At the ML-HSE06 level, V on Hf's site in MgHf2O5 (space group Cmcm) (remark: further charges may be stable) shows an E$_{CBM}$ - E(0/+) of 4.22 eV.
According to ML-r2SCAN+rVV10, amorphous Zn81Sn19 oxide (remark: a learned potential made the glass) has an avg. CN of cations of 4.53.
According to ML-r2SCANh, Bi$_{3}$In$_{5}$O$_{12}$ (space group Ia$\bar{3}$d) has a volume of 14.2 Å^3/atom.
At the ML-r2SCAN+rVV10 level, NaCaCl$_{3}$ (space group Pnma) shows an energy separation to the next conduction band of 0.29 eV.
At the ML-HSE06 level, N on Se's site in WSeS (space group C2/m) (remark: further charges may be stable) shows an E$_{CBM}$ - E(-/0) of 0.96 eV.
At the ML-r2SCAN+rVV10 level, Y3ZnAg5I4Br12 (space group P-1) shows an average phonon frequency ⟨ω⟩ of 96 cm⁻¹.
According to ML-r2SCAN+rVV10 shifted to the HSE06 gap, BaSb$_{2}$S$_{6}$ (space group C2/c) has an optical birefringence at 589 nm of 0.37.
At the ML-r2SCAN shifted to the HSE06 gap level, Cd$_{2}$BiNbO$_{6}$ (space group P2$_{1}$/c) shows a birefringence Δn at long wavelengths of 0.043.
At the ML-r2SCAN+rVV10 shifted to the HSE06 gap level, RuC$_{6}$Br$_{2}$H$_{4}$SeCl (space group Ima2) shows a direct absorption coefficient at 589 nm of 0.1 per μm.
According to ML-r2SCAN, Nb$_{3}$Zn$_{7}$ (space group C2/m) has a C$_{11}$ of 221 GPa.
At the ML-r2SCAN+rVV10 shifted to the HSE06 gap level, RaIn$_{4}$AuCl$_{7}$ (space group I$\bar{4}$) shows a lowest photon energy with direct absorption coefficient α$_{dir}$ ≥ 10 μm⁻¹ of 3.37 eV.
According to ML-r2SCAN, SrMnWO$_{6}$ (space group P312) has a magnetic moment per atom of 0.001 μ_B/atom.